Approximate values from a learned model for real and hypothetical materials (not first-principles results).

When MgCo5MnO12 (space group P1) is calculated with ML-r²SCAN+U, the elastic shear modulus is 54 GPa.
When K3YSb2O6 (space group P-3m1) is calculated with ML-DFT (r2SCAN), the elastic shear modulus is 29 GPa.
We ran ML-DFT (r2SCAN) on ZnIn₂TiO₆ (space group Pmmn, #59) and found that its elastic shear modulus is 65 GPa.
When Al₃Co₁₀SiRh₂S₃ (space group P-62m, #189) is calculated with ML-DFT (r2SCAN), the elastic shear modulus is 76 GPa.
We ran ML-DFT (r2SCAN) on Li₈Pa₂WO₁₂ (space group P-1, #2) and found that its elastic shear modulus is 49 GPa.
When MgTa2C (space group P63/mmc) is calculated with ML-DFT (r2SCAN), the elastic shear modulus is 81 GPa.
When ScNi₃H (space group Pm-3m, #221) is calculated with ML-DFT (r2SCAN), the elastic shear modulus is 75 GPa.
We ran ML-r²SCAN+U+rVV10 on LiNi2GaS6 (space group C2/m) and found that its elastic shear modulus is 29 GPa.
We ran ML-r²SCAN+rVV10 on GdCoAl₅ (space group P4/mmm, #123) and found that its elastic shear modulus is 82 GPa.
When ScTiCTe (space group P63mc) is calculated with ML-DFT (r2SCAN), the elastic shear modulus is 73 GPa.
We ran ML-DFT-PBEsol on Ac₆Zr₂P₃S₅ (space group C2/m, #12) and found that its elastic shear modulus is 41 GPa.
When Nb₂ZrFe (space group Fm-3m, #225) is calculated with ML-DFT (r2SCAN), the elastic shear modulus is 36 GPa.
We ran ML-DFT (r2SCAN) on Sc₃ZrRh₄ (space group I4/m, #87) and found that its elastic shear modulus is 42 GPa.
When Zr₂TiIn₂ (space group C2/m, #12) is calculated with ML-DFT-PBEsol, the elastic shear modulus is 43 GPa.
When Na₂ZnOF₂ (space group Cmc2₁, #36) is calculated with ML-DFT (r2SCAN), the elastic shear modulus is 18 GPa.
When LaSrPd₃ (space group Cmcm, #63) is calculated with ML-DFT (r2SCAN), the elastic shear modulus is 22 GPa.
When Ba2As6O11 (space group P1) is calculated with ML-DFT (r2SCAN), the elastic shear modulus is 16 GPa.
When Zr₂Sc₁₂Sn₅WO₃ (space group P-6, #174) is calculated with ML-DFT (r2SCAN), the elastic shear modulus is 56 GPa.
When Cu4GaTe5 (space group R3m) is calculated with ML-r²SCAN+rVV10, the elastic shear modulus is 15 GPa.
When Pt₄AlGe₂Si (space group P2₁, #4) is calculated with ML-DFT (r2SCAN), the elastic shear modulus is 64 GPa.
We ran ML-r²SCAN+U on TiV(PO₄)₂ (space group R3, #146) and found that its elastic shear modulus is 63 GPa.
We ran ML-DFT (r2SCAN) on Sc₃ZrNi₂ (space group P4/mmm, #123) and found that its elastic shear modulus is 41 GPa.
We ran ML-DFT (r2SCAN) on TlInO₃ (space group R-3, #148) and found that its elastic shear modulus is 47 GPa.
We ran ML-r²SCAN+rVV10 on Y₄BS₃ (space group I4/mmm, #139) and found that its elastic shear modulus is 67 GPa.